# Machine-learning estimates

Calculations on BaGePtGa2 (P4/nmm) with ML-r²SCAN yield a DOS at the Fermi level of 0.436 per eV per atom.
Calculations on SrCa2Ir2 (I4/mmm) with ML-r²SCAN yield a hyperbolic window width of 0.000 eV.